Predictions of a model fitted to DFT for real and hypothetical materials:

formula & method & remark & result \\
\hline
Al0.875Ga0.125P/AlP0.6875Sb0.3125 on GaAs(001) & ML-HSE06 + spin-orbit coupling & this method failed a lab check & hole barrier from Al0.875Ga0.125P into AlP0.6875Sb0.3125 -0.70 eV \\
GaAs1−xSbx (x = 0.375)/InxAl1−xAs (x = 0.25) heterojunction on a (001) GaAs substrate & ML-HSE06 + spin-orbit coupling & this method failed a lab check & hole barrier from GaAs0.625Sb0.375 into In0.25Al0.75As 0.88 eV \\
Hg0.125Zn0.5Mg0.375S0.375Se0.625/ZnxMg1−xSe (x = 0.6875) heterojunction on a (110) GaAs substrate & ML-HSE06 + spin-orbit coupling & this method failed a lab check & hole barrier from Hg0.125Zn0.5Mg0.375S0.375Se0.625 into Zn0.6875Mg0.3125Se -0.13 eV \\
Si/Si1−xGex (x = 0.40625) heterojunction on a (001) Ge substrate & ML-HSE06 + spin-orbit coupling & this method failed a lab check & hole barrier from Si into Si0.59375Ge0.40625 -0.19 eV \\
Si0.59375Ge0.34375Sn0.0625/Si on Si(001) & ML-HSE06 + spin-orbit coupling & this method failed a lab check & hole barrier from Si0.59375Ge0.34375Sn0.0625 into Si 0.59 eV \\
AlxGa1−xSb (x = 0.8125)/In0.625Ga0.375As0.75Sb0.25 heterojunction on a (110) GaSb substrate & ML-HSE06 + spin-orbit coupling & this method failed a lab check & hole barrier from Al0.8125Ga0.1875Sb into In0.625Ga0.375As0.75Sb0.25 0.04 eV \\
Si1−xGex (x = 0.96875)/Si1−xGex (x = 0.4375) heterojunction on a (001) GaAs substrate & ML-HSE06 + spin-orbit coupling & this method failed a lab check & hole barrier from Si0.03125Ge0.96875 into Si0.5625Ge0.4375 0.36 eV \\
In0.0625Ga0.9375As0.8125Sb0.1875/Al0.1875Ga0.8125As0.75P0.25 heterojunction on a (110) GaAs substrate & ML-HSE06 + spin-orbit coupling & this method failed a lab check & hole barrier from In0.0625Ga0.9375As0.8125Sb0.1875 into Al0.1875Ga0.8125As0.75P0.25 0.54 eV \\
InxGa1−xAs (x = 0.75)/CdS heterojunction on a (001) InP substrate & ML-HSE06 + spin-orbit coupling & this method failed a lab check & hole barrier from In0.75Ga0.25As into CdS 1.41 eV \\
ZnSe/In0.6875Al0.0625Ga0.25As0.375P0.625 heterojunction on a (001) ZnSe substrate & ML-HSE06 + spin-orbit coupling & this method failed a lab check & hole barrier from ZnSe into In0.6875Al0.0625Ga0.25As0.375P0.625 -0.74 eV \\
Si0.4375Ge0.5Sn0.0625/InxAl1−xAs (x = 0.25) heterojunction on a (110) GaAs substrate & ML-HSE06 + spin-orbit coupling & this method failed a lab check & hole barrier from Si0.4375Ge0.5Sn0.0625 into In0.25Al0.75As 0.64 eV \\
In0.1875Al0.8125As0.625Sb0.375/InxAl1−xAs (x = 0.375) heterojunction on a (001) GaSb substrate & ML-HSE06 + spin-orbit coupling & this method failed a lab check & hole barrier from In0.1875Al0.8125As0.625Sb0.375 into In0.375Al0.625As 0.16 eV \\
In0.4375Al0.5625As0.75Sb0.25/In0.375Al0.3125Ga0.3125As heterojunction on a (001) InP substrate & ML-HSE06 + spin-orbit coupling & this method failed a lab check & hole barrier from In0.4375Al0.5625As0.75Sb0.25 into In0.375Al0.3125Ga0.3125As 0.18 eV \\
GaSb/Hg0.6875Zn0.3125S0.0625Se0.5625Te0.375 heterojunction on a (110) Al0.0625Ga0.9375Sb substrate & ML-HSE06 + spin-orbit coupling & this method failed a lab check & hole barrier from GaSb into Hg0.6875Zn0.3125S0.0625Se0.5625Te0.375 0.59 eV \\
InxAl1−xP (x = 0.6875)/In0.125Al0.875P0.9375Sb0.0625 heterojunction on a (001) In0.5625Al0.4375As substrate & ML-HSE06 + spin-orbit coupling & this method failed a lab check & hole barrier from In0.6875Al0.3125P into In0.125Al0.875P0.9375Sb0.0625 -0.12 eV \\
GaAs0.4375P0.375Sb0.1875/GaAs1−xPx (x = 0.3125) heterojunction on a (110) Si0.84375Ge0.15625 substrate & ML-HSE06 + spin-orbit coupling & this method failed a lab check & hole barrier from GaAs0.4375P0.375Sb0.1875 into GaAs0.6875P0.3125 0.34 eV \\